Estimated by a model fitted to DFT

Formula  Symmetry  Case  Theory  Remark  Result
c-Si  -  complex formed by vanadium at an interstitial site and a B substitutional  surrogate hybrid DFT (HSE06)  shallow levels aren't counted  E(+/0) - E_VBM 0.83 eV
alpha-Al2O3  R-3c, no. 167  Sn_Al-Li_Al associate  ML-hybrid DFT (HSE06)  shallow levels aren't counted  E(-/3-) - E_VBM 6.71 eV
4H-CSi  -  Te_Si-B_C associate  ML-predicted hybrid DFT (HSE06)  shallow levels aren't counted  E(+/-) - E_VBM 2.85 eV
monoclinic HfO2  P21/c, no. 14  Cu_i-Be_i associate  estimated hybrid DFT (HSE06)  shallow levels aren't counted  E(+/-) - E_VBM 4.83 eV